ML-r²SCAN+rVV10 with HSE06 band edges gives Hf(0001) on CaWO$_4$(001) a Schottky barrier Φ$_n$ of 1.00 eV. ML-r²SCAN+U predicts that the monoclinic NiZnO$_2$ (31-2) surface [C2/m] (from the bulk band edges) has a valence band maximum below the vacuum level of 5.13 eV. ML-r²SCAN+rVV10 with HSE06 band edges gives the TiSe$_2$/1L phosphorene contact (remark: this method failed a lab check) a Schottky barrier Φ$_n$ of 1.27 eV. an ML model of a dielectric-dependent hybrid+SOC predicts that the junction between Ca$_{0.5}$Pb$_{0.5}$Zr$_{0.5}$Hf$_{0.5}$O$_3$ and PbTiO$_3$, (001) orientation, at the in-plane lattice constant of Ca$_{0.5}$Pb$_{0.5}$Zr$_{0.5}$Hf$_{0.5}$O$_3$ (remark: this method failed a lab check) has a CBM of the second layer relative to the first layer of -2.08 eV. ML-DFT (r2SCAN) gives rhombohedral WCa$_2$BaS$_6$ [R3] (at 300 K) a lattice thermal conductivity κ$_l$ in the absence of isotopic disorder of 1.32 W m⁻¹ K⁻¹. ML-hybrid DFT (HSE06) predicts that cubic MgLi$_6$H$_8$ [Fm-3m] has an estimated band gap of 4.63 eV. ML-DFT (r2SCAN) predicts that the tetragonal BiSnIn (100) surface [I4$_1$md] has an electron work function of 4.17 eV. ML-r²SCAN+rVV10 predicts that PO3H [P21/m] has an average electron effective mass of 0.57 m₀. ML-r²SCAN+rVV10 gives the trigonal CuSe$_2$O$_6$F$_2$ (0001) surface [P-3] a valence band maximum below the vacuum level of 8.28 eV. ML-DFT (r2SCAN) gives tetragonal Mg$_5$Sn$_6$Ge$_3$Rh$_{10}$ [I4/mmm] an E$_f$ of -0.51 eV/atom. ML-DFT (r2SCAN) predicts that AlPd2Cu [Fm-3m] has an E$_f$ of -0.60 eV/atom. ML-r²SCAN+D3 predicts that a-Ge-Se-Sb-Te (31 at.% Se, 21 at.% Sb and 17 at.% Te, balance Ge) (remark: a learned potential made the glass) has an estimated bandgap without tail states of 1.13 eV.